Formula & Symmetry & System & Method & Remark & Result \\
\hline
Bi(0001)/ML HfS$_2$ contact & - & - & ML-r²SCAN+rVV10 & - & unrelaxed work of separation 0.29 J/m² \\
a-SiZrON (30.5 at.% Si, 8.6 at.% Zr, 26.2 at.% O and 34.7 at.% N) & - & - & ML-r2SCAN & a learned potential made the glass & static dielectric constant 10.1 \\
ZnGeSbP & Cc & (010) surface, from the bulk band edges & ML-HSE06 & - & ionization energy 4.99 eV \\
AsPt$_2$SnTe$_8$(31$\bar{1}$) surface & C2/m, no. 12 & - & ML-r²SCAN+rVV10 & - & surface energy 0.41 J/m2 \\
ThCu3Al2 & P6/mmm & - & ML-r2SCAN & - & predicted band gap 0.00 eV \\
GaInS$_2$Te$_2$Zn & C2, no. 5 & - & ML-r2SCAN & - & energy of formation -0.64 eV/atom \\
N$_3$O$_2$Ti$_6$ & C2/m, no. 12 & neutral missing oxygen atom, O-rich limit & ML-r2SCAN & - & defect formation energy 5.09 eV \\
strontium scandium titanium sulfide (SrSc$_2$TiS$_6$) & P2$_1$2$_1$2$_1$, no. 19 & (201) surface plane, from the bulk band edges & ML-r²SCAN+rVV10 & - & ionization energy 5.95 eV \\